Estimated by a model fitted to DFT

cubic YbHg(111) on a bcc W(110) substrate / ML-estimated r²SCAN+rVV10 / work of separation W$_{sep}$ 2.6 J m-2
Fm-3m InTe(111) on Fm-3m VH2(110) / ML-estimated r²SCAN+rVV10 / work of separation W$_{sep}$ 1.1 J m-2
orthorhombic CoB(210) on a tetragonal Pb$_{2}$ZrTiO$_{6}$(110) [perovskite (100)] substrate / ML-estimated r²SCAN+rVV10 (remark: this method failed a lab check: work of separation) / work of separation W$_{sep}$ 1.5 J m-2
orthorhombic W$_{2}$C(101) on a tetragonal WSi$_{2}$(101) substrate / ML-estimated r²SCAN+rVV10 / work of separation W$_{sep}$ 3.9 J m-2
tetragonal W$_{2}$B(211) on a bcc Li(100) substrate / ML-estimated r²SCAN+rVV10 / work of separation W$_{sep}$ 2.5 J m-2
trigonal ZrTe$_{2}$(0001) on a grossite CaAl$_{4}$O$_{7}$(100) substrate / ML-estimated r²SCAN+rVV10 (remark: this method failed a lab check: work of separation) / work of separation W$_{sep}$ 0.3 J m-2
tetragonal Ni$_{2}$B(110) on a tetragonal YB$_{4}$(100) substrate / ML-estimated r²SCAN+rVV10 / work of separation W$_{sep}$ 3.6 J m-2
orthorhombic ZrSi(010) on a cubic CdS(100) substrate / ML-estimated r²SCAN+rVV10 (remark: this method failed a lab check: work of separation) / work of separation W$_{sep}$ 1.5 J m-2
Fm-3m Al(110) on P6/mmm LaCu2(0001) / ML-estimated r²SCAN+rVV10 / work of separation W$_{sep}$ 2.7 J m-2
Im-3m Mo(110) on C2/m Lu2Si2O7(110) / ML-estimated r²SCAN+rVV10 (remark: this method failed a lab check: work of separation) / work of separation W$_{sep}$ 1.3 J m-2
orthorhombic PdSe$_{2}$(001) on a rhombohedral NaHF$_{2}$(01-12) substrate / ML-estimated r²SCAN+rVV10 / work of separation W$_{sep}$ 0.2 J m-2
D03 LaMg$_{3}$(100) on a fcc Rh(110) substrate / ML-estimated r²SCAN+rVV10 / work of separation W$_{sep}$ 4.2 J m-2
cubic Laves phase PrPt$_{2}$(100) on an orthorhombic Ni$_{2}$Ge(001) substrate / ML-estimated r²SCAN+rVV10 / work of separation W$_{sep}$ 3.4 J m-2
orthorhombic AlGaN$_{2}$(100) [wurtzite (11-20)] on a cubic CeO$_{2}$(110) substrate / ML-estimated r²SCAN+rVV10 / work of separation W$_{sep}$ 2 J m-2
Fm-3m KF(100) on Fm-3m SnTe(110) / ML-estimated r²SCAN+rVV10 / work of separation W$_{sep}$ 0.2 J m-2
tetragonal V$_{5}$Si$_{3}$(100) on a cubic ZrN(100) substrate / ML-estimated r²SCAN+rVV10 / work of separation W$_{sep}$ 4.7 J m-2
L12 NbIr$_{3}$(100) on a monoclinic ZrS$_{3}$(001) substrate / ML-estimated r²SCAN+rVV10 (remark: this method failed a lab check: work of separation) / work of separation W$_{sep}$ 2.4 J m-2
413 MAX phase AlTi$_{4}$N$_{3}$(0001) on a rhombohedral NaInS$_{2}$(10-14) substrate / ML-estimated r²SCAN+rVV10 (remark: this method failed a lab check: work of separation) / work of separation W$_{sep}$ 2.9 J m-2
I-42d AgAlSe2(101) on R-3m NaHoS2(0001) / ML-estimated r²SCAN+rVV10 / work of separation W$_{sep}$ 0.5 J m-2
interface between Ca(111) and Y$_{2}$Si$_{2}$O$_{7}$(110) (thortveitite structure) / ML-estimated r²SCAN+rVV10 (remark: this method failed a lab check: a work of adhesion's change between two substrates) / work of separation W$_{sep}$ 1.2 J m-2
tetragonal MnIr(101) on a β-Ta$_{2}$N(11-2-1) substrate / ML-estimated r²SCAN+rVV10 / work of separation W$_{sep}$ 4.2 J m-2
hexagonal TaS$_{2}$(0001) on a tetragonal CsAgO(110) substrate / ML-estimated r²SCAN+rVV10 (remark: this method failed a lab check: work of separation) / work of separation W$_{sep}$ 0.5 J m-2
fcc Au(110) on a hexagonal Cr$_{2}$AlC(10-10) substrate / ML-estimated r²SCAN+rVV10 / work of separation W$_{sep}$ 2.2 J m-2
Pnma LaGaO3(001) on Fd-3m Ge(110) / ML-estimated r²SCAN+rVV10 / work of separation W$_{sep}$ 1.5 J m-2